| formula | space group | method | density of states at the Fermi level [per eV per atom] |
|---|---|---|---|
| MoRuTaTi | P4mm, no. 99 | ML-r2SCAN | 0.592 |